Predictions of a model fitted to DFT for materials that may not exist (not simulated directly)

Formula & Space group & System & Method & Remark & Result \\
\hline
C$_6$Fe$_{87}$P$_7$ metallic glass & - & - & ML-r2SCAN & a learned potential made the glass; the modulus is about 15% above a fully relaxed glass's & Young modulus 149 GPa \\
Cr4Rh4Pt5 & I4/m & - & ML-r2SCAN & - & predicted energy gap 0.00 eV \\
Ta3In2 & P4/m & (111) surface & ML-r2SCAN & - & surface formation energy 1.76 J/m2 \\
BaLaPd$_2$ & Pbcm, #57 & - & ML-r2SCAN & - & unscreened plasma frequency 3.07 eV \\
CdBr2·2H2O & C2/m & - & ML-r2SCAN+rVV10 & - & electron band mass 0.36 m0 \\
Ca$_2$SiSe$_4$ & Cmmm, #65 & - & ML-r2SCAN & - & optical dielectric constant calculated with r2SCAN 5.23 \\
CuMgBeAlS$_4$ & I-4, #82 & $\mathrm{N_{S}}$ & ML-DD-RSH-CAM & further charges may be stable & acceptor ionization energy (0/-) 2.06 eV \\
GaGePt & I4$_1$md, #109 & - & ML-r2SCAN+rVV10 & - & predicted energy gap 0.00 eV \\
YNbO$_4$ (yttrium niobate) & C2/c, #15 & - & ML-r2SCAN & - & clamped-ion dielectric permittivity ε(∞) 4.52 \\
HgTl2O & R-3m & neutral Hg vacancy, Hg-rich & ML-r2SCAN+rVV10 & - & formation energy 0.73 eV \\
GaSn$_2$Bi & R3m, #160 & (10-14) surface plane & ML-r2SCAN+rVV10 & - & surface formation energy 0.59 J/m2 \\
film of NbAg on hafnium oxide, with 4.5 interfacial O atoms per nm² & - & - & ML-r2SCAN & a learned potential made the glass & unrelaxed W$_{sep}$ 2.69 J/m2 \\